Surrogate-model predictions

ML-predicted r2SCAN+rVV10 predicts that Al (111) in contact with Al-terminated Ti2AlN (0001) (remark: this method has passed no lab check, and failed one on pairs that react) has a work of separation of 2.13 J/m².

ML-predicted r2SCAN+rVV10 predicts that zircon-type HfSiO4 (101) covered by trirutile MgSb2O6 (001) has a work of separation of 1.71 J/m².

ML-predicted r2SCAN+rVV10 predicts that P4/mmm MnAl(001) on P4/mbm V3B2(110) has a work of separation of 5.19 J/m².

ML-predicted r2SCAN+rVV10 gives CoAl (110) in contact with GaN (11−20) (remark: this method failed its lab check) a work of separation of 2.09 J/m².

ML-predicted r2SCAN+rVV10 gives CuAu (101) in contact with HfC (001) (remark: this method has passed no lab check, and failed one on pairs that react) a work of separation of 2.13 J/m².

ML-predicted r2SCAN+rVV10 predicts that face-centered cubic Au (100) covered by orthorhombic Ti6Ge5 (110) has a work of separation of 2.87 J/m².

ML-predicted r2SCAN+rVV10 gives Cmcm YGe(010) on I41/amd Mo2N(100) a work of separation of 3.14 J/m².

ML-predicted r2SCAN+rVV10 predicts that polar orthorhombic ZrO2 (100) covered by cubic ScB12 (100) (remark: this method failed a lab check: work of separation) has a work of separation of 2.44 J/m².

ML-predicted r2SCAN+rVV10 predicts that zircon GdVO4 (110) covered by tetragonal Hf2Ge (101) (remark: this method failed a lab check: work of separation) has a work of separation of 1.82 J/m².

ML-predicted r2SCAN+rVV10 predicts that rhombohedral TlErS2 (0001) covered by FeB-type ZrGe (001) (remark: this method failed a lab check: work of separation) has a work of separation of 0.94 J/m².

ML-predicted r2SCAN+rVV10 gives hexagonal SrAgP (10-10) covered by cubic BaZrO3 (100) a work of separation of 0.88 J/m².

ML-predicted r2SCAN+rVV10 predicts that rhombohedral Ba2PCl (0001) covered by cubic ZrMo2 (111) (remark: this method failed a lab check: work of separation) has a work of separation of 1.01 J/m².

ML-predicted r2SCAN+rVV10 gives CuAu(101) on TiO2(110) (rutile structure) (remark: this method failed a lab check: a work of adhesion's change between two substrates) a work of separation of 0.98 J/m².

ML-predicted r2SCAN+rVV10 gives monoclinic ZnV2O6 (10-1) covered by tetragonal Ti2N (110) (remark: this method failed a lab check: work of separation) a work of separation of 4.44 J/m².

ML-predicted r2SCAN+rVV10 gives P21 Te2O5(001) on Pm-3m K3AuO(110) a work of separation of 0.93 J/m².

ML-predicted r2SCAN+rVV10 gives cubic TiC (100) covered by cubic Nb3Al2C (100) a work of separation of 3.38 J/m².